Surrogate-model predictions

With ML-r2SCAN meta-GGA, we obtain for As interstitial migration in hexagonal SiC (P6_3mc, hexagonal) (4H, -1 charge state) a migration barrier of 1.69 eV.
With surrogate HSE06 hybrid DFT, we obtain for Re interstitial migration in tetragonal ZrO2 (P4_2/nmc, tetragonal) (tetragonal, +3 charge state) a migration barrier of 2.51 eV.
With ML-predicted r2SCAN meta-GGA, we obtain for C interstitial migration in cubic GaP (F-43m, cubic) (zinc-blende, -2 charge state) a migration barrier of 1.1 eV.
Calculations on N interstitial migration in tetragonal SrTiO3 (I4/mcm, tetragonal) (tetragonal, +5 charge state) with surrogate r2SCAN meta-GGA yield a migration barrier of 1.73 eV.
Calculations on Ge interstitial migration in cubic Y2O3 (Ia-3, cubic) (bixbyite, -2 charge state) with estimated r2SCAN meta-GGA yield a migration barrier of 1.34 eV.
Calculations on Se interstitial migration in cubic CdTe (F-43m, cubic) (zinc-blende, +1 charge state) with ML-estimated r2SCAN meta-GGA yield a migration barrier of 0.57 eV.
With surrogate r2SCAN meta-GGA, we obtain for Sr migration by the interstitial mechanism in LaAlO3 (R-3c) (rhombohedral, charge +2) a migration barrier of 1.7 eV.
With ML-r2SCAN meta-GGA, we obtain for vacancy-assisted diffusion of substitutional Au on N sites in hexagonal TaN (P-6m2, hexagonal) (WC-type) a migration barrier of 4.73 eV.
Calculations on Ta migration by the interstitial mechanism in Ge (Fd-3m) (diamond-cubic, charge -1) with estimated r2SCAN meta-GGA yield a migration barrier of 1.64 eV.
Calculations on Se migration by the vacancy mechanism in W (Im-3m) (bcc, on W's site, paired with a vacancy of W) with ML-r2SCAN meta-GGA yield a migration barrier of 2.08 eV.
Calculations on Se migration by the interstitial mechanism in La2O3 (P-3m1) (hexagonal, charge 0) with estimated r2SCAN meta-GGA yield a migration barrier of 0.84 eV.
With surrogate HSE06 hybrid DFT, we obtain for H interstitial migration in cubic ZnTe (F-43m, cubic) (zinc-blende, -1 charge state) a migration barrier of 0.86 eV.
With ML-HSE06 hybrid DFT, we obtain for Cu interstitial migration in monoclinic ordered Hf0.5Zr0.5O2 (Pc, monoclinic) (ordered ferroelectric, +1 charge state) a migration barrier of 1.15 eV.
With ML-HSE06 hybrid DFT, we obtain for Co interstitial migration in trigonal GeO2 (P3_121, trigonal) (α-quartz, neutral) a migration barrier of 0.46 eV.
With ML-r2SCAN meta-GGA, we obtain for Ru migration by the interstitial mechanism in LiTaO3 (R3c) (rhombohedral, charge +2) a migration barrier of 2.2 eV.
With ML-predicted HSE06 hybrid DFT, we obtain for Ge interstitial migration in hexagonal BeO (P6_3mc, hexagonal) (wurtzite, +2 charge state) a migration barrier of 1.73 eV.
Calculations on vacancy-assisted diffusion of substitutional C on O sites in tetragonal HfSiO4 (I4_1/amd, tetragonal) (zircon-type, +2 charge state) with surrogate HSE06 hybrid DFT yield a migration barrier of 2.5 eV.
With surrogate r2SCAN meta-GGA, we obtain for B interstitial migration in cubic Cu2O (Pn-3m, cubic) (cuprite, +3 charge state) a migration barrier of 1 eV.
With estimated r2SCAN meta-GGA, we obtain for vacancy-assisted diffusion of substitutional vanadium on Ti sites in cubic TiC (Fm-3m, cubic) (rock-salt) a migration barrier of 5.1 eV.
With ML-r2SCAN meta-GGA, we obtain for Se interstitial migration in hexagonal Si3N4 (P6_3/m, hexagonal) (β-phase, neutral) a migration barrier of 0.26 eV.